Approximate values: calculated results with some random noise added.

The E(1+/2+) - E_VBM for a complex of silicon on the aluminum site and sulfur on the nitrogen site in w-AlN, according to approximate PBE0, is about 4.2 eV.
The approximate DFT-r2SCAN value of the E(3+/4+) - E_VBM for Ca on La's site next to N on O's site in rhombohedral LaAlO3 (R-3c) is about 0.12 eV.
The approximate DFT-r2SCAN result for the E(1−/1+) - E_VBM of an interstitial hydrogen atom in ordered Hf0.5Zr0.5O2 (#7, an ordered alloy) is 3.19 eV.
Method: approximate PBE0; property: E(1+/2+) - E_VBM; structure: a complex of silicon on the yttrium site and nitrogen on the oxygen site in cubic Y2O3 (#206); value: about 1.8 eV.
Using approximate DFT-r2SCAN, we find that the E(0/1+) - E_VBM for an oxygen vacancy defect in periclase (MgO) is about 3.15 eV.
Using approximate DFT-r2SCAN, we find that the E(5+/6+) - E_VBM for a complex of tantalum on the hafnium site and nitrogen on the oxygen site in baddeleyite-type HfO2 (remark: N_O–Ta_Hf(+6) has rearranged away from the named sites; N_O–Ta_Hf(+6) may not be converged; the host may rearrange around N_O–Ta_Hf(+5)) is about -0.28 eV.
[approximate DFT-HSE06] The E(1+/2+) - E_VBM for S on P's site next to Si on In's site in zinc-blende InP (F-43m) is about 1.59 eV.
Estimated E(1−/0) - E_VBM for a complex of lithium on the gallium site and chlorine on the oxygen site in beta-Ga2O3 (#12) (approximate DFT-HSE06): 1.09 eV.
We consider fluorine on the carbon site in 4H-SiC, for which the approximate DFT-HSE06 E(1+/3+) - E_VBM is 0.8 eV.
[approximate DFT-r2SCAN] The E(1+/2+) - E_VBM for a complex of magnesium on the hafnium site and carbon on the oxygen site in monoclinic HfO2 (#14) is 2.15 eV.
For reference, the approximate DFT-r2SCAN E(1−/0) - E_VBM for a complex of zirconium on the yttrium site and germanium on the yttrium site in cubic Y2O3 is 3.7 eV.
